Within ML-GGA-PBEsol, Mg6AlIn2Ag3Te12 [Cm] is found to have a rigidity modulus of 12.6 GPa.
TiV2Fe [Im-3] was studied in ML-r²SCAN+rVV10, where its rigidity modulus equals 69 GPa.